Machine-learning estimates, not calculations

Task: estimate the ML-predicted HSE06 result for Ga-site W with an adjacent Ga vacancy in the -2 charge state in zinc-blende GaP.
Answer: migration barrier 2.46 eV

Q: What does ML-predicted HSE06 give for the 1NN complex of Lu occupying one Hf site with the F interstitial in polar orthorhombic HfO2 (remark: shallow levels aren't counted)?
A: The E_C − ε(+1/0) is 5.38 eV.

Task: estimate the ML-predicted HSE06 result for a Li atom occupying a Ga site beside a B atom occupying a Ga site in β-Ga2O3 [C2/m].
Answer: complex binding energy with E_F at mid-gap 0.26 eV

Q: What does estimated HSE06 give for the nearest-neighbour pair of an interstitial H atom and the Zr_Si substitutional defect in β-Si3N4 [P63/m] (remark: shallow levels aren't counted)?
A: The thermodynamic charge transition level (-1/-2) from the valence band is 5.16 eV.

Q: What does surrogate HSE06 give for a nearest-neighbor pair of an extra, interstitial Mn atom and a Ca_La substitution in rhombohedral perovskite LaAlO3?
A: The energy released by the reaction Ca_La(-1) + Mn_i(+1) → Ca_La–Mn_i(0) is 0.58 eV.

Q: What does surrogate HSE06 give for Si occupying one In site in the first coordination shell of Cl on the O sublattice in cubic In2O3?
A: The binding energy (positive if they attract) (between neutral defects) is -0.07 eV.

Q: What does ML-predicted HSE06 give for Sb replacing a Si atom next to a Li_i interstitial in Si-I?
A: The reaction energy gain for Sb_Si(+1) + Li_i(+1) → Sb_Si–Li_i(+2) is -0.4 eV.

Q: What does ML-predicted HSE06 give for a Si_Al substitution paired with an extra, interstitial chromium atom in alpha-Al2O3 [R-3c] (remark: shallow levels aren't counted)?
A: The ε(0/-1) − E_V is 6.31 eV.

Q: What does ML-predicted HSE06 give for an extra, interstitial Cu atom next to an extra, interstitial Li atom in zinc-blende SiC?
A: The pair binding energy at total charge +2 is -0.13 eV.

Task: estimate the estimated HSE06 result for the Ag_C-O_C complex in cubic diamond (C).
Answer: fixed-charge binding energy (q = +1) 5.04 eV

Q: What does ML-HSE06 give for the Re_W substitutional defect in the first coordination shell of substitutional In on the W site in 2H-WSe2 [P63/mmc] (remark: shallow levels aren't counted)?
A: The location of ε(0/-1) above the valence band edge is 0.19 eV.

Task: estimate the ML-estimated hybrid DFT (HSE06) result for a pair made of Te-site As and vanadium in an interstitial position in CdTe.
Answer: binding energy Eb for neutral defects (positive = bound) 1.98 eV